Machine-learning estimates, not calculations

TiIr3(100) (Pm-3m) grown on Pd20Te7(01-12) (R-3); ML-r2SCAN+rVV10; work of separation per unit area: 4.1 J/m2
NdPt2(100) (Fd-3m) grown on LaZn5(10-10) (P6/mmm); ML-r2SCAN+rVV10; work of separation per unit area: 3.1 J/m2
strontium zirconate (110) (Pm-3m) grown on copper aluminum oxide (01-12) (R-3m); ML-r2SCAN+rVV10; work of separation per unit area: 1.6 J/m2
lead(111)/PdCoO2(01−11) interface; ML-r2SCAN+rVV10 (remark: this method has passed no lab check, and failed one on pairs that react); interface separation energy: 1.7 J/m2
CuPd(110)/Si-ended pentamolybdenum trisilicide (110) interface; ML-r2SCAN+rVV10 (remark: this method has passed no lab check, and failed one on pairs that react); interface separation energy: 3.6 J/m2
actinium(111) (Fm-3m) grown on TiRe(111) (Pm-3m); ML-r2SCAN+rVV10; work of separation per unit area: 3.3 J/m2
P-62m Pd2Si(0001) on R-3 SbI3(0001); ML-r2SCAN+rVV10 (remark: this method failed a lab check: work of separation); work of separation per unit area: 0.7 J/m2
silver(111)/hafnium monosilicide (210) interface; ML-r2SCAN+rVV10 (remark: this method has passed no lab check, and failed one on pairs that react); interface separation energy: 2.2 J/m2
Nb3Pt(110) (Pm-3n) grown on iron(110) (Im-3m); ML-r2SCAN+rVV10; work of separation per unit area: 4.9 J/m2
Sr3SiO(100) (Pnma) grown on barium titanate (11-20) (R3m); ML-r2SCAN+rVV10; work of separation per unit area: 1 J/m2
Mo2GaC(0001) (P6_3/mmc) grown on tantalum diboride (0001) (P6/mmm); ML-r2SCAN+rVV10; work of separation per unit area: 6.5 J/m2
6H silicon carbide (0001)B grown on Ba2BiSbO6(10-11) (R-3); ML-r2SCAN+rVV10; work of separation per unit area: 2.6 J/m2
P4/mmm Ba2Nb5O9(001) on Pm-3m CsPbF3(100); ML-r2SCAN+rVV10 (remark: this method failed a lab check: work of separation); work of separation per unit area: 1.2 J/m2
CuAu(001) (P4/mmm) grown on yttrium disilicide (11-20) (P6/mmm); ML-r2SCAN+rVV10; work of separation per unit area: 2.7 J/m2
tantalum triselenide (001) (P2_1/m) grown on La2TiO5(100) (Pnma); ML-r2SCAN+rVV10 (remark: this method failed a lab check: work of separation); work of separation per unit area: 0.7 J/m2
Ta2GaC(0001) (P6_3/mmc) grown on silver(110) (Fm-3m); ML-r2SCAN+rVV10; work of separation per unit area: 3.1 J/m2